These calculated values have been blurred a little, so none is exact

## AsGa, nearest-neighbor S_As–S_As pair
approximate HSE06 results
remark: the host may rearrange around S_As–S_As(0)
pairing energy (> 0 is attractive) for neutral pair from neutral constituents: 0.34 eV